Surrogate-model predictions

- R-3c Ga2O3(10-11) covered by I41/a HfGeO4(001): estimated r2SCAN+rVV10 work of separation 1.93 J/m2
- Pnma GdScO3(110) on Fdd2 PtF4(010): estimated r2SCAN+rVV10 work of separation 2.77 J/m2
- F-43m InP(110) covered by P6/mmm TiB2(10-11): estimated r2SCAN+rVV10 (remark: this method failed a lab check: work of separation) work of separation 1.75 J/m2
- R3m Ga3PO7(11-20) covered by I4/mmm ZrH2(101): estimated r2SCAN+rVV10 (remark: this method failed a lab check: work of separation) work of separation 2.52 J/m2
- I4/mmm La2BiO2(103) covered by I4/mmm Pa(110): estimated r2SCAN+rVV10 work of separation 2.12 J/m2
- Pm-3m LaSn3(111) covered by Pm-3m CuAu3(111): estimated r2SCAN+rVV10 work of separation 1.97 J/m2
- P42/mnm TaO2(100) covered by Pnma PtGe(101): estimated r2SCAN+rVV10 work of separation 0.94 J/m2
- Fm-3m ZrN(100) on Fm-3m DyH2(111): estimated r2SCAN+rVV10 work of separation 1.58 J/m2
- P-3m1 Pr2O3(0001) covered by Pm-3m NbIr3(100): estimated r2SCAN+rVV10 (remark: this method failed a lab check: work of separation) work of separation 2.11 J/m2
- P63/mmc Al5C3N(0001) covered by Im-3m Ta(110): estimated r2SCAN+rVV10 (remark: this method failed a lab check: work of separation) work of separation 2.18 J/m2
- Im-3m Na(111) on P-6m2 ZrTe(10-11): estimated r2SCAN+rVV10 work of separation 0.83 J/m2
- Pd(111) on LaPO4(001) (monazite structure): estimated r2SCAN+rVV10 (remark: this method failed a lab check: a work of adhesion's change between two substrates) work of separation 0.9 J/m2